Estimated by a model fitted to DFT

When rubidium hexachlorotellurate (100) grown on RbSmS$_{2}$(0001) is calculated with surrogate r2SCAN+rVV10, the interface separation energy is 0.5 J m-2.
When Ta$_{2}$AlC(0001) grown on indium(101) is calculated with surrogate r2SCAN+rVV10, the interface separation energy is 3.3 J m-2.
We ran surrogate r2SCAN+rVV10 on YPt$_{3}$(100) grown on palladium ditelluride (0001) and found that its interface separation energy is 2.2 J m-2.
We ran surrogate r2SCAN+rVV10 on Mg$_{4}$Nb$_{2}$O$_{9}$(0001) grown on gadolinium aluminate (110) and found that its interface separation energy is 2.1 J m-2.
We ran surrogate r2SCAN+rVV10 on Pm-3m PrHg(111) on F-43m CdTe(111)B (remark: this method failed a lab check: work of separation) and found that its interface separation energy is 1.8 J m-2.
When Cu$_{6}$Sn$_{5}$(110) grown on Ca$_{3}$VN$_{3}$(001) is calculated with surrogate r2SCAN+rVV10 (remark: this method failed a lab check: work of separation), the interface separation energy is 1.5 J m-2.
When Cmce Ga(100) on Pm-3n Nb3Sn(111) is calculated with surrogate r2SCAN+rVV10, the interface separation energy is 3.3 J m-2.
When Pm-3m TmIn3(111) on I4/mmm In(101) is calculated with surrogate r2SCAN+rVV10, the interface separation energy is 1.4 J m-2.
When Pm-3n V3Sb(100) on I4/mcm Mo5Si3(100) is calculated with surrogate r2SCAN+rVV10, the interface separation energy is 4.4 J m-2.
We ran surrogate r2SCAN+rVV10 on titanium diselenide (0001) grown on tantalum arsenide (001) and found that its interface separation energy is 2 J m-2.
When palladium monotelluride (10$\bar{1}$1) grown on AuSn(10$\bar{1}$1) is calculated with surrogate r2SCAN+rVV10, the interface separation energy is 1.5 J m-2.
When cubic carbon(100) grown on cesium hexachloroplatinate (100) is calculated with surrogate r2SCAN+rVV10, the interface separation energy is 0.2 J m-2.
When yttrium dodecaboride (110) grown on titanium aluminum carbide 312 (0001) is calculated with surrogate r2SCAN+rVV10, the interface separation energy is 5.3 J m-2.
We ran surrogate r2SCAN+rVV10 on silver(110) grown on tetragonal germanium dioxide (101) (remark: this method failed a lab check: work of separation) and found that its interface separation energy is 1 J m-2.
We ran surrogate r2SCAN+rVV10 on the interface between lanthanum(111) and Ga-terminated Ti$_{2}$GaC(0001) (remark: this method has passed no lab check, and failed one on pairs that react) and found that its work of interfacial separation per unit area is 2.7 J m-2.
We ran surrogate r2SCAN+rVV10 on bismuth telluride (0001) grown on barium oxide (100) and found that its interface separation energy is 0.3 J m-2.